Estimates for ideal, clean interfaces

hexagonal Sc5Ge3(0001)/rhombohedral KYS2(0001) interface
functional: ML-r2SCAN+rVV10
remark: this method failed a lab check: work of separation
interfacial work of separation: 0.9 J/m²